Learned estimates of DFT results for real and hypothetical materials

ML-r2SCAN meta-GGA gives CsNa2TcO4 (space group I-42m) a mean electron mass of 2.9 electron masses. ML-r2SCAN meta-GGA predicts that amorphous Zn–Sn–Ga–O (23.3 at.% Zn, 15.4 at.% Sn, 2.9 at.% Ga and 58.4 at.% O) (remark: a learned potential made the glass) has a static dielectric constant of 14.3. ML-r2SCAN meta-GGA predicts that rhombohedral europium rhenium sulfide (Eu<sub>2</sub>Re<sub>6</sub>S<sub>11</sub>) (space group R-3c) has a bulk modulus of 63 GPa. ML-r2SCAN, with HSE06's ε∞ gives orthorhombic scandium bismuth selenide (ScBiSe<sub>3</sub>) (space group Ibam) a static permittivity of 38.2. ML-r2SCAN+rVV10 predicts that the TiSi<sub>2</sub>(001) (C54 structure)–TiAl(101) interface (remark: this method failed a lab check) has a work of separation of 3.63 J/m². ML-r2SCAN+U gives tetragonal yttrium thallium oxide (YTlO<sub>2</sub>) (space group I4<sub>1</sub>/amd) an estimated band gap of 1.44 eV. ML-HSE06 hybrid DFT predicts that tetragonal barium dysprosium nickel oxide (Ba<sub>5</sub>Dy<sub>8</sub>Ni<sub>4</sub>O<sub>21</sub>) (space group I4/m) (remark: 4f levels left out) has an estimated band gap of 3.85 eV. an ML model of a dielectric-dependent hybrid with spin–orbit coupling predicts that the β-AlIn<sub>0.25</sub>Ga<sub>0.75</sub>O<sub>3</sub>/β-Al<sub>1.5</sub>In<sub>0.5</sub>O<sub>3</sub> interface on β-Al<sub>0.5</sub>In<sub>0.5</sub>GaO<sub>3</sub>(010) (remark: this method failed a lab check) has a hole barrier from the first layer into the second of 0.18 eV. ML-r2SCAN+U gives TlZnMoF6 (space group Imma) a hole mass of 8.0 m_e. ML-HSE06 with spin–orbit coupling predicts that the ZnS<sub>0.625</sub>Te<sub>0.375</sub>/Si<sub>0.59375</sub>Ge<sub>0.40625</sub> interface on GaAs(001) (remark: this method failed a lab check) has an electron barrier from the first layer into the second of -0.45 eV. ML-r2SCAN+rVV10 predicts that WMoSe2S2 (space group P-3m1) has a shear modulus of 38.5 GPa. ML-r2SCAN meta-GGA predicts that GeCuCdSiSe4 (space group P-1) has a static permittivity of 13.3. ML-r2SCAN, quasi-harmonic to first order predicts that rhombohedral titanium rhenium carbide (Ti<sub>3</sub>Re<sub>4</sub>C<sub>5</sub>) (space group R-3m) has a mean linear thermal expansion at 300 K by r2SCAN of 5.0 10⁻⁶/K. ML-r2SCAN meta-GGA predicts that cubic Cr<sub>3</sub>Co intermetallic (space group Pm-3n) has an estimated band gap of 0.00 eV. ML-HSE06 hybrid DFT predicts that orthorhombic tin telluride (Sn<sub>3</sub>Te<sub>4</sub>) (space group Cmmm) has an estimated band gap of 0.00 eV. ML-r2SCAN+rVV10 predicts that amorphous Y44Zr29Mo27 oxynitride with 29% N (remark: a learned potential made the glass) has a density of 5.49 g/cm³. ML-r2SCAN meta-GGA gives cubic V<sub>2</sub>Co<sub>21</sub>Ta<sub>6</sub> intermetallic (space group Fm-3m) a mean linear thermal expansion at 300 K of 8.9 ppm/K. ML-r2SCAN meta-GGA gives rhombohedral Ge<sub>2</sub>Te<sub>3</sub> (space group R3) (temperature: 300) a mean lattice thermal conductivity with one isotope of each element at 300 K by the Boltzmann equation in r2SCAN of 0.39 W/(m K). ML-r2SCAN+rVV10 predicts that YSi<sub>2</sub>(10-10) (P6/mmm)/YVO<sub>4</sub>(110) (I4<sub>1</sub>/amd) (remark: this method failed a lab check) has a work of separation of 0.77 J/m². an ML model of a dielectric-dependent hybrid with spin–orbit coupling gives β-Al1.5Ga0.5O3/β-Al0.75In0.5Ga0.75O3 on β-Al0.5Ga1.5O3(001) (remark: this method failed a lab check) a hole barrier from the first layer into the second of -0.48 eV. ML-r2SCAN+rVV10 gives a (0001) slab of trigonal BFe<sub>6</sub>Ge<sub>2</sub> (space group P-3m1) a surface energy of 1.84 J/m². ML-r2SCAN meta-GGA gives cubic HfNiZnAl intermetallic (space group F-43m) a bulk modulus of 147 GPa. ML-r2SCAN+rVV10 with HSE06 band edges gives P63/mmc Pt2B(0001) on Fddd Sc2S3(001), fit 2 (remark: this method failed a lab check) an electron barrier of 0.37 eV. an ML model of a learned potential predicts that amorphous As26Te7Ga4S63 has a density of 3.11 g/cm³. ML-HSE06 hybrid DFT predicts that a (110) slab of cubic TiIrBi intermetallic (space group F-43m) (from the bulk band edges) has an ionization potential of 4.39 eV. ML-HSE06 hybrid DFT gives amorphous Al–Y–Si–O (22.5 at.% Al, 10.5 at.% Y, 5.8 at.% Si and 61.2 at.% O) (remark: a learned potential made the glass) an estimated gap with tail states of 5.42 eV. ML-r2SCAN meta-GGA predicts that Ag2SiSe3 (space group Cmc21) has a static permittivity of 10.6. ML-r2SCAN, quasi-harmonic to first order gives triclinic mercury rhenium oxide (Hg<sub>2</sub>ReO<sub>5</sub>) (space group P-1) a mean linear thermal expansion at 300 K by r2SCAN of 14.9 10⁻⁶/K. an ML model of a dielectric-dependent hybrid with spin–orbit coupling gives the β-In<sub>0.5</sub>Ga<sub>1.5</sub>O<sub>3</sub>/β-Al<sub>0.5</sub>In<sub>0.25</sub>Ga<sub>1.25</sub>O<sub>3</sub> interface on β-AlIn<sub>0.5</sub>Ga<sub>0.5</sub>O<sub>3</sub>(010) (remark: this method failed a lab check) a hole barrier from the first layer into the second of -0.07 eV. ML-r2SCAN+rVV10 predicts that a Bi(01-12) contact to monolayer ZrSe<sub>2</sub> has a unrelaxed work of separation of 0.37 J/m². ML-r2SCAN meta-GGA gives rhombohedral Ca<sub>3</sub>Ni<sub>7</sub>Ag<sub>2</sub> intermetallic (space group R-3m) an energy of formation of -0.07 eV per atom. ML-r2SCAN with HSE06 band edges predicts that interstitial oxygen (O<sub>i</sub>) in orthorhombic BrLa<sub>3</sub>O<sub>4</sub> (space group Cmcm) (under the most favorable growth conditions for the defect) (remark: further charges may be stable) has a formation energy with Fermi level in mid gap of 0.72 eV.